Rough figures, taken from calculations and perturbed at random.

When the La_Sr-Sc_Ti associate in tetragonal TiSrO₃ (remark: sensitive to the host's soft mode; the perfect host can distort, which the reference lacks) is treated with approximate hybrid DFT (HSE06), the pairing energy (positive if bound) for neutral pair from neutral constituents is about 2.75 eV.
Estimated pairing energy (positive if bound) for neutral pair from neutral constituents for the B_Si-Si_N associate in β-Si₃N₄ (remark: B_Si–Si_N(0) can rearrange into a lower defect; B_Si–Si_N can rearrange into a lower defect) (approximate hybrid DFT (HSE06)): 4.62 eV.
In the approximate hybrid DFT (HSE06) description of the Be_Ga-Liᵢ associate in monoclinic Ga₂O₃, the pairing energy (positive if bound) for neutral pair from neutral constituents is 4.38 eV.
Within approximate hybrid DFT (HSE06), the pairing energy (positive if bound) for neutral pair from neutral constituents for the Ti_Ga-Vac_O associate in beta-Ga₂O₃ (C2/m) comes to -0.18 eV.
We report the approximate hybrid DFT (HSE06) pairing energy (positive if bound) for neutral pair from neutral constituents for the Mg_C-S_C associate in C (Fd-3m) as 7.45 eV.
Within the approximate hybrid DFT (HSE06) approximation, the pairing energy (positive if bound) for neutral pair from neutral constituents for the Ge_Si-Liᵢ associate in diamond cubic Si (Fd-3m) takes the value about 0.1 eV.
If approximate hybrid DFT (HSE06) is used for P on In's site next to a vacancy of In in zinc-blende InP (F-43m) (remark: P_In–v_In can rearrange into a lower defect; v_In(0) can rearrange into a lower defect; the host may rearrange around v_In(0); v_In can rearrange into a lower defect), the resulting pairing energy (positive if bound) for neutral pair from neutral constituents is 2.2 eV.
The approximate hybrid DFT (HSE06) functional places the pairing energy (positive if bound) for neutral pair from neutral constituents for the Si_Hf-Si_Hf associate in ZrHfO₄ (Pc, chemically ordered alloy) at 0.79 eV.
Q: What is the approximate hybrid DFT (HSE06) pairing energy (positive if bound) for neutral pair from neutral constituents for the C_O-F_O associate in m-HfO₂? A: about 2.3 eV.
Evaluating the pairing energy (positive if bound) for neutral pair from neutral constituents for C on O's site next to Ti on In's site in bixbyite In2O3 (Ia-3) with approximate hybrid DFT (HSE06) gives about 0.67 eV.
Approximate hybrid DFT (HSE06) | the Hf_Al-Hf_Al associate in alpha-Al₂O₃ | pairing energy (positive if bound) for neutral pair from neutral constituents | about 1.82 eV
In the approximate hybrid DFT (HSE06) description of the Ge_Si-Cuᵢ associate in diamond cubic Si (Fd-3m), the pairing energy (positive if bound) for neutral pair from neutral constituents is -0.45 eV.
Approximate hybrid DFT (HSE06) | a vacancy of N next to a vacancy of Si in beta-Si3N4 (P63/m) (remark: v_Si can rearrange into a lower defect) | pairing energy (positive if bound) for neutral pair from neutral constituents | 5.39 eV
